Estimates, from a fitted model

compound | ML-estimated incompressibility [GPa]
HfNiSb = 131
BaEr2Ge3Li2Mg = 52
Cs2KYbF6 = 36.1
BaBiBrO2 = 40.0
NdGa3Ni = 93
Al6P = 81
cubic TaSnCo2 (Fm-3m, #225) = 196
Hf6Sc3N11 = 212
Li3ClO = 56
CsEu3Se4 = 40.2
SrH4C5As3O = 13.0
HgTe0.8S0.2 = 47.7
Tb0.48Tm0.48Te = 59
Al0.02Ga1.98Zn0.74Mg0.08Fe0.18O4 = 196
orthorhombic Pb0.97Sn0.03Br2 (Pnma, #62) = 23.9
EuI3 = 17.0
InClO = 37.2
Zr0.92Co0.08 = 90
Be5Sb3H = 58
NiCl0.1F1.9 = 107
BrH4NO6Sb4 (P6/mmm) = 30.2
tetragonal TlSr2YNi2O7 (P4/mmm, #123) = 117
Mn0.85Cu0.15F2 = 86
CaP2H8Ti4O10 = 59
BaBr1.9Cl0.1 = 27.3
Sr2Ru3O9 = 109
Cr2CuHgTeO7 = 96
As1.4Bi0.6O3 = 33.2
EuNi2F6 = 81
Nd0.86Sc1.14Se3 = 71
CdAu2 = 122
La4Te2N2O = 63